Surrogate-model predictions

When interstitial tin diffusion in CdTe [F-43m] (zinc-blende, charge +4) is calculated with surrogate r2SCAN, the hopping barrier for long-range diffusion is 1.29 eV.